Machine-learning estimates, not calculations

| Crystal | Method | Remark | Result |
|---|---|---|---|
| MoP(10-11) [P-6m2] on a Co₂B(101) [I4/mcm] substrate | surrogate r²SCAN+rVV10 | - | ideal work of separation (W_sep) 3.96 J m⁻² |
| Hf₅Si₃(0001) [P6₃/mcm] on a MgF₂(100) [P4₂/mnm] substrate | surrogate r²SCAN+rVV10 | this method failed a lab check: work of separation | ideal work of separation (W_sep) 0.8 J m⁻² |
| GaN(100) [F-43m] on an AcOBr(001) [P4/nmm] substrate | surrogate r²SCAN+rVV10 | - | ideal work of separation (W_sep) 1.57 J m⁻² |
| CuInS₂(110) [I-42d] on a TiNb₃O₆(10-11) [R-3] substrate | surrogate r²SCAN+rVV10 | - | ideal work of separation (W_sep) 1.05 J m⁻² |
| NbAs₂(20-1) [C2/m] on a TaTe₄(100) [P4/mcc] substrate | surrogate r²SCAN+rVV10 | - | ideal work of separation (W_sep) 0.57 J m⁻² |
| Bi(0001) on a B-terminated Mo₂B(001) (CuAl2 structure) substrate | surrogate r²SCAN+rVV10 | this method has passed no lab check, and failed one on pairs that react | separation work 1.12 J m⁻² |
| P63/mmc Tm(10-10) on Pm-3m VIr3(111) | surrogate r²SCAN+rVV10 | - | ideal work of separation (W_sep) 4.21 J m⁻² |
| Fe(110) on ZnTiO3(10−14) (ilmenite structure) | surrogate r²SCAN+rVV10 | this method failed a lab check: a work of adhesion's change between two substrates | separation work 1.82 J m⁻² |
| MnPt(101) [P4/mmm] on a SrPd₂(111) [Fd-3m] substrate | surrogate r²SCAN+rVV10 | - | ideal work of separation (W_sep) 2.34 J m⁻² |
| Fm-3m Cs2GeF6(110) on I-42d AgInS2(101) | surrogate r²SCAN+rVV10 | - | ideal work of separation (W_sep) 0.26 J m⁻² |
| P63/mmc Ti(0001) on Pmn21 Cu2ZnSiS4(110) | surrogate r²SCAN+rVV10 | this method failed a lab check: work of separation | ideal work of separation (W_sep) 2.26 J m⁻² |
| NiAl(110) on SnO2-ended BaSnO3(001) (cubic perovskite structure) | surrogate r²SCAN+rVV10 | this method failed a lab check: a work of adhesion's change between two substrates | separation work 2.23 J m⁻² |
| LiCoO₂(10-14) [R-3m] on a PrOI(001) [P4/nmm] substrate | surrogate r²SCAN+rVV10 | - | ideal work of separation (W_sep) 0.34 J m⁻² |
| Fdd2 PtF4(100) on Fd-3m Ge(100) | surrogate r²SCAN+rVV10 | - | ideal work of separation (W_sep) 2.29 J m⁻² |
| V(110) on Nb2O5(100) (B-type pentoxide structure) | surrogate r²SCAN+rVV10 | this method failed a lab check: a work of adhesion's change between two substrates | separation work 3.91 J m⁻² |
| Fm-3m Pd(111) on Pm-3m SrTiO3(110) | surrogate r²SCAN+rVV10 | this method failed a lab check: work of separation | ideal work of separation (W_sep) 1.28 J m⁻² |
| Sc₅Ge₃(10-10) [P6₃/mcm] on a Pt₂Si₃(10-10) [P6₃/mmc] substrate | surrogate r²SCAN+rVV10 | - | ideal work of separation (W_sep) 3.06 J m⁻² |
| MoGe₂(001) [Pnma] on a Sc₂S₃(001) [Fddd] substrate | surrogate r²SCAN+rVV10 | this method failed a lab check: work of separation | ideal work of separation (W_sep) 1.13 J m⁻² |
| P-3m1 SiTe2(0001) on I-42d CuAlS2(101) | surrogate r²SCAN+rVV10 | this method failed a lab check: work of separation | ideal work of separation (W_sep) 0.21 J m⁻² |
| Sc(0001) on an YSi(111) (CrB structure) substrate | surrogate r²SCAN+rVV10 | this method has passed no lab check, and failed one on pairs that react | separation work 2.45 J m⁻² |
| Nb₃Sn(110) [Pm-3n] on a Na(110) [Im-3m] substrate | surrogate r²SCAN+rVV10 | - | ideal work of separation (W_sep) 1.23 J m⁻² |
| Fe₄N(110) [Pm-3m] on an YRh₂(110) [Fd-3m] substrate | surrogate r²SCAN+rVV10 | - | ideal work of separation (W_sep) 4.23 J m⁻² |
| NaH(100) [Fm-3m] on a TiS₃(001) [P2₁/m] substrate | surrogate r²SCAN+rVV10 | - | ideal work of separation (W_sep) 0.36 J m⁻² |
| F-43m BP(110) on C2/m BaBiO3(010) | surrogate r²SCAN+rVV10 | - | ideal work of separation (W_sep) 1.98 J m⁻² |